Output of a DFT surrogate for known or invented materials (not simulated directly):

Calculations on NaBa4Be4V2O6(BO3)4ICl2 (P42nm) with ML-DFT (PBEsol) yield an incompressibility of 53 GPa. Calculations on a CoSn2/InGaP2(001) Schottky junction with ML-DFT (r2SCAN) yield an interfacial energy of 0.61 J m-2.